# ML estimates (not first-principles results)

ML-DFT-r2SCAN run on W [Im-3m], dilute Cd solute finished: heat of solution from its element = 2.7 eV
ML-DFT-r2SCAN run on bcc tantalum, Ti as a dilute alloying solute finished: heat of solution from its element = 0.3 eV